| formula | symmetry | case | functional | remark | result |
|---|---|---|---|---|---|
| K$_2$GeTe$_4$ | No. 14 | - | ML-DFT-r2SCAN | - | hole mass 1.78 m_e |
| GaAgTeSe | No. 24 | O$_\text{i}$ | an ML model of the study of a defect (r²SCAN+rVV10, against HSE06's band edges) | further charges may be stable | defect's formation energy in mid-gap, under the growth that favours it 1.66 eV |
| Mo3Ge on α-Ga2O3(0001) | - | - | ML-r²SCAN with HSE06 band edges | this method failed a lab check | electron barrier 0.87 eV |
| NaInS2 | R-3m | - | ML-DFT-r2SCAN | - | mean linear thermal expansion at 300 K 20.2 ppm/K |